Crystal, Space group, Functional, Formation energy from the elements [eV atom⁻¹]
ordered Ba0.875Sr0.0625Ca0.0625, P1, ML-DFT-r2SCAN, 0.01